Among its properties, K2H4Co2O5 has an ML-estimated Debye characteristic temperature of 309 K.
Here we consider Zr6Nb2Rh, which has an ML-estimated melting point T_m of 1505 K.
Keep in mind that the ML-estimated band gap energy of Cd0.89Zn0.11Te0.96Se0.04 is 1.46 eV.
In AgBa2AsSe2, ML-estimated band gap energy is 1.39 electron volts.
Typical ML-estimated average volume per atom of YbSeO5: 13.50 Å³